crystal & space group & system & method & remark & result \\
\hline
K$_{2}$CdSi & Cmcm & - & ML-r²SCAN & - & modulus of rigidity 9.8 GPa \\
Fe$_{2}$MnGe & Fm-3m & (110) slab & ML-RPBE & - & E$_{surf}$ 1.39 J/m2 \\
Pnma Co2Si(101) on P4/nmm WO3(001), fit 2 & - & - & ML-r2SCAN+rVV10 with HSE06 band edges & this method failed a lab check & Φ$_{Bn}$ -0.71 eV \\
NaSi$_{2}$N$_{3}$ & Cmc2$_{1}$ & N on the Si site & ML-HSE & further charges may be stable & donor level (0/+1) above E$_{v}$ 1.43 eV \\
Na$_{2}$MgSnTe$_{4}$ & C2 & - & ML-r2SCAN+rVV10 & - & E$_{f}$ -0.75 eV/atom \\
interface of GaP$_{0.9375}$Sb$_{0.0625}$ with Zn$_{0.875}$Cd$_{0.125}$S$_{0.75}$Te$_{0.25}$ (substrate: In$_{0.1875}$Ga$_{0.8125}$P(001)) & - & - & ML-HSE06 with spin–orbit coupling & this method failed a lab check & conduction band offset E$_{c}$(Zn$_{0.875}$Cd$_{0.125}$S$_{0.75}$Te$_{0.25}$) − E$_{c}$(GaP$_{0.9375}$Sb$_{0.0625}$) -0.13 eV \\
fluorite ThO$_{2}$(110)/tetragonal Ba$_{2}$ZnN$_{2}$(001) & - & - & ML-r2SCAN+rVV10 with HSE06 band edges & - & valence band offset E$_{v}$(ThO$_{2}$) − E$_{v}$(Ba$_{2}$ZnN$_{2}$) -2.90 eV \\
a-Ge$_{49}$Sb$_{29}$Te$_{22}$ & - & - & ML-r2SCAN with HSE06's shift & a learned potential made the glass; this method failed a lab check & estimated Tauc gap energy E$_{T}$ 0.27 eV \\
Mg$_{2}$Sc$_{2}$O$_{5}$ & C2/m & - & ML-r²SCAN & - & estimated band gap 4.33 eV \\
Sc$_{4}$Rh$_{2}$PtIn & R-3m & - & ML-r²SCAN & - & mean linear CTE at 300 K 11.9 ppm/K \\
Mg2Hf3Te2 & I4/mmm & - & ML-r²SCAN & - & bulk modulus B 45.5 GPa \\
PdSe$_{2}$ monolayer/TiC(100) & - & - & ML-r2SCAN+rVV10 with HSE06 band edges & this method failed a lab check & Φ$_{Bn}$ 0.93 eV \\
Cs$_{2}$Cu$_{2}$CrS$_{4}$ & P4$_{2}$/mcm & - & ML-HSE & - & ε$_{∞}$ 5.13 \\
scheelite-type CaWO$_{4}$(001) covered by Be(0001) & - & - & ML-r2SCAN+rVV10 with HSE06 band edges & - & Φ$_{Bn}$ 1.32 eV \\
cubic CoAl(100) deposited on orthorhombic Ag$_{2}$SO$_{4}$(001) & - & - & ML-r2SCAN+rVV10 & this method failed a lab check & interfacial work of separation 2.43 J/m2 \\
Ti & P63/mmc & dilute Fe solute & ML-r²SCAN & - & enthalpy of solution from the pure element 0.63 eV \\
SrTiSi$_{2}$O$_{7}$ & P2$_{1}$/c & (001) slab & ML-r²SCAN & - & E$_{vac}$ − E$_{VBM}$ 6.78 eV \\
interface of AlAs$_{0.3125}$Sb$_{0.6875}$ with CdSe$_{0.8125}$Te$_{0.1875}$ (substrate: InP(001)) & - & - & ML-HSE06 with spin–orbit coupling & this method failed a lab check & conduction band offset E$_{c}$(CdSe$_{0.8125}$Te$_{0.1875}$) − E$_{c}$(AlAs$_{0.3125}$Sb$_{0.6875}$) -0.99 eV \\
magnesium pyrophosphate (Mg$_{2}$P$_{2}$O$_{7}$) & P4$_{2}$/ncm & (001) slab & ML-r2SCAN+rVV10 & - & E$_{vac}$ − E$_{VBM}$ 7.37 eV \\
ZnBe$_{3}$Te$_{4}$ & R3m & - & ML-G0W0 with spin-orbit coupling & - & estimated band gap 2.62 eV \\
CaAu4GaSn2 & R-3m & - & ML-r²SCAN & - & bulk modulus B 73 GPa \\
6H-SiC(0001) covered by WSi$_{2}$ & - & - & ML-r²SCAN & - & interfacial energy per unit area (γ$_{int}$) 2.44 J/m2 \\
MoS$_{2}$ monolayer/Nb(100) & - & - & ML-r2SCAN+rVV10 & - & rigid work of separation 3.17 J/m2 \\
Ba$_{7}$La$_{4}$MnMo$_{2}$O$_{20}$ & Cm & - & ML-r²SCAN & - & static dielectric constant ε$_{0}$ 38.3 \\
a-S$_{44}$As$_{36}$Ge$_{12}$Ga$_{8}$ & - & - & an ML model of a learned potential & - & mass per unit volume 3.54 g cm⁻³ \\
interface of In$_{0.25}$Ga$_{0.75}$As$_{0.3125}$Sb$_{0.6875}$ with AlAs$_{0.5}$Sb$_{0.5}$ (substrate: AlAs(001)) & - & - & ML-HSE06 with spin–orbit coupling & this method failed a lab check & valence band offset E$_{v}$(In$_{0.25}$Ga$_{0.75}$As$_{0.3125}$Sb$_{0.6875}$) − E$_{v}$(AlAs$_{0.5}$Sb$_{0.5}$) 0.79 eV \\
a-Zr$_{0.54}$B$_{0.46}$O$_{0.73}$N$_{0.7}$ & - & - & ML-r2SCAN with HSE06's shift & a learned potential made the glass; this method failed a lab check & estimated Tauc gap energy E$_{T}$ 3.40 eV \\
antimony trisulfide (Sb$_{2}$S$_{3}$) & P-1 & Ge substituting for Sb & ML-r2SCAN+rVV10 with HSE06 band edges & further charges may be stable & acceptor level (−1/0) above E$_{v}$ 0.89 eV \\
titanium cobalt antimonide (TiCoSb) & Pnma & (103) slab & ML-r²SCAN & - & E$_{surf}$ 1.33 J/m2 \\
orthorhombic Pd$_{3}$S(110)/rhombohedral RbLuO$_{2}$(0001) & - & - & ML-r2SCAN+rVV10 with HSE06 band edges & this method failed a lab check & Φ$_{Bn}$ 4.39 eV \\
alpha-tantalum & - & dilute Co dopant & ML-r²SCAN & - & enthalpy of solution from the pure element 0.29 eV \\
Pd$_{13}$In$_{2}$ & C2/m & (100) slab & ML-r²SCAN & - & E$_{surf}$ 1.61 J/m2 \\